Rough figures, taken from calculations and perturbed at random

alpha-Al2O3, complex of Y occupying one Al site and one Hf atom in place of a host Al atom at nearest-neighbour separation by approximate HSE06 -> binding energy for Hf_Al(0) + Y_Al(0) → Hf_Al–Y_Al(0) 0.74 eV
bixbyite In2O3 (space group Ia-3), nearest-neighbour configuration of an empty In lattice site and the H_i defect by approximate HSE06 (remark: the host may rearrange around v_In–H_i(+1)) -> binding energy (positive if they attract) (v_In(0) + H_i(+1) → v_In–H_i(+1)) 1.83 eV
monoclinic HfO2, single C atom replacing O paired with one Zr atom in place of a host Hf atom at nearest-neighbour distance by approximate HSE06 -> binding energy of the neutral pair 0.3 eV
wurtzite AlN, Hf occupying one Al site as a nearest neighbour of one Li atom in place of a host Al atom by approximate HSE06 -> binding energy of the complex formed via Hf_Al(+1) + Li_Al(-1) → Hf_Al–Li_Al(0) 1.27 eV